At the ML-r2SCAN, quasi-harmonic to first order level, Tm₂Cr₇N₉ (space group R3̄, No. 148) shows a mean linear thermal expansion at 300 K by r2SCAN of 6.1 10⁻⁶/K.